{"formula": "Li2TiCl6", "sg": "No. 162", "xc": "ML-r2SCAN+rVV10", "shear modulus [GPa]": 13.5}
{"formula": "MgBe7O8", "sg": "P3m1", "xc": "ML-r²SCAN", "shear modulus [GPa]": 129}
{"formula": "Cd2Sn7", "sg": "P-43m", "xc": "ML-r2SCAN+rVV10", "shear modulus [GPa]": 16.0}
{"formula": "Sr2Mg4Zn4Cu5Ni2", "sg": "No. 38", "xc": "ML-r2SCAN+rVV10", "shear modulus [GPa]": 31.0}
{"formula": "MgNbNiAs2", "sg": "C2/m", "xc": "ML-r²SCAN", "shear modulus [GPa]": 47.3}
{"formula": "YNi4Ge8", "sg": "No. 139", "xc": "ML-r²SCAN", "shear modulus [GPa]": 39.6}
{"formula": "Zr2NiIn", "sg": "No. 123", "xc": "ML-r²SCAN", "shear modulus [GPa]": 39.6}
{"formula": "ordered Ta0.5Nb0.5ScSN", "sg": "No. 25", "xc": "ML-r²SCAN", "shear modulus [GPa]": 126}
{"formula": "Na8Li31Sc8O32", "sg": "No. 1", "xc": "ML-r²SCAN", "shear modulus [GPa]": 63}
{"formula": "Zr3Co2Ni3B3N4", "sg": "No. 59", "xc": "ML-r²SCAN", "shear modulus [GPa]": 143}
{"formula": "CuNiTe4", "sg": "No. 12", "xc": "ML-GGA-PBEsol", "shear modulus [GPa]": 26.5}
{"formula": "BaMg3In2", "sg": "No. 194", "xc": "ML-r²SCAN", "shear modulus [GPa]": 19.4}